* In₄Te₃O [R3m], carriers: electrons: ML-HSE06 without spin-orbit coupling, over all directions electron effective mass m* 0.197 m_e
* RbBaNpO₄ [I4mm]: ML-r2SCAN electron effective mass m* 5.0 m_e
* ordered Ge₀.₅Si₀.₅Se₂ [P4̄]: ML-r2SCAN electron effective mass m* 0.65 m_e
* CsHPO₃F (cesium hydrogen monofluorophosphate) [P1̄]: ML-r2SCAN electron effective mass m* 0.50 m_e
* Rh₂OSBr₂ [Cm]: ML-r2SCAN+rVV10 electron effective mass m* 0.68 m_e
* Pr₂Cd₆O₈(O₂) [C2/m]: ML-r2SCAN+rVV10 electron effective mass m* 0.48 m_e
* C₁₁H₁₂Cl₂N₂OS₂ [P1̄]: ML-r2SCAN+rVV10 electron effective mass m* 5.7 m_e
* TiSn₂V₃(PO₄)₆ [P1]: ML-r2SCAN+U electron effective mass m* 32 m_e
* Tl₂SiTe₃O₁₂ [R3̄m]: ML-r2SCAN electron effective mass m* 0.51 m_e
* C₆H₄CuN₂O₁₀ [C2/c]: ML-r2SCAN+U electron effective mass m* 13.7 m_e
* GdLuCu₂O₂S₂ [P4mm]: ML-r2SCAN electron effective mass m* 0.35 m_e
* Ac₂ONI [I4̄m2]: ML-r2SCAN+rVV10 electron effective mass m* 0.41 m_e
* K₃N₃O₆(BO₃)₂ [P6̄2m]: ML-r2SCAN electron effective mass m* 7.3 m_e
* LaMgFe₂Se₆ [P1]: ML-r2SCAN+U electron effective mass m* 3.4 m_e
* K₂(H₃PO₄)(SeO₄) [R3]: ML-r2SCAN electron effective mass m* 0.79 m_e
* Tl₃Pb₂US₆ [C2/m]: ML-r2SCAN+rVV10 electron effective mass m* 6.0 m_e
* Mg₄BAsSe₄ [Cm]: ML-r2SCAN+rVV10 electron effective mass m* 0.38 m_e
* Rb₂Ag₂F₇ [P1̄]: ML-r2SCAN electron effective mass m* 3.1 m_e
* CoTiO(BO₃) [P2₁/c]: ML-r2SCAN+U electron effective mass m* 6.1 m_e
* Cs2PbZn2S4 [C2/m]: ML-r2SCAN+rVV10 electron effective mass m* 0.50 m_e
* Cs3Cd2Br7 [I4/mmm]: ML-r2SCAN+rVV10 electron effective mass m* 0.36 m_e
* Ca₄SnAs₄ [P2₁2₁2₁]: ML-r2SCAN+rVV10 electron effective mass m* 0.57 m_e
* Cs₂HfICl₅ [I4mm]: ML-r2SCAN+rVV10 electron effective mass m* 2.12 m_e
* Er₂Al₃N₅ [P2₁]: ML-r2SCAN electron effective mass m* 0.65 m_e